Estimates, from a fitted model

For each compound: ML-estimated formation enthalpy [eV/atom]; ML-estimated bulk modulus [GPa]; ML-estimated highest phonon frequency [wavenumbers]; ML-estimated volume per atom [Å³]; ML-estimated melting temperature [kelvins]
TeI₂ = -0.09, 13.0, 173, 40, 544
RhAu₂ = 0.11, 195, 176, 15.8, 1515
V₆Cl₄O₂ = -1.56, 47.7, 504, 16.2, 1455
Pd₃Se = -0.19, 130, 248, 15.7, 1122
BaTaO₃ = -3.13, 189, 568, 13.5, 2456
FeH₂ = 0.00, 117, 1640, 6.2, 897
KI13 = -0.21, 8.5, 197, 46, 369
BaY = -0.01, 18.1, 111, 46, 1173
Lu₆Ru₂SO₁₆ = -2.93, 158, 954, 12.1, 1848
Tb₄Rh₆S₁₅ = -1.24, 112, 375, 18.2, 1614
LaMn₂ = -0.03, 55, 235, 20, 1204
K₄Al₂O₅ = -2.55, 57, 775, 16.3, 1373
Sc₃B₇W = -0.85, 223, 865, 9.9, 2703
Ag0.0368Cu0.8832Co2.07S4 = -0.50, 117, 401, 15.2, 1268
Zn3O4 = -1.50, 150, 653, 11.3, 1515
Rb₃YMg = 0.05, 6.9, 175, 58, 527
SmRhTeO₆ = -1.99, 148, 700, 12.9, 1783
Cu₂P = -0.13, 118, 316, 13.0, 1174
Hf₉MgBMo₇ = -0.23, 155, 393, 18.4, 1982
Zn₀.₉₅Cu₀.₀₅O = -1.75, 140, 576, 11.9, 1964
Hf6Rh7Ga16 = -0.71, 152, 260, 15.8, 1551
LiCuS2 = -0.70, 51, 456, 16.7, 910
monoclinic Ba₂CoC₂O₇ (C2/c) = -2.30, 67, 1465, 13.9, 1381
WAu₂ = 0.19, 215, 174, 16.3, 1767
CaY4ZnSi4 = -0.79, 79, 341, 22, 1905
YbCo = -0.17, 70, 192, 18.9, 1186
Sn₂MoSe₆ = -0.43, 38.9, 281, 24, 1044
Tl3AlF6 (C2/c) = -2.60, 32.1, 561, 17.9, 771
ZrBr₄ = -1.58, 10.6, 287, 33, 593
AlSn₃ = -0.08, 54, 200, 25, 624
Li₂Y = 0.01, 22.4, 301, 26, 687
cubic AlV₂ (Fd-3m) = -0.19, 148, 372, 14.3, 1775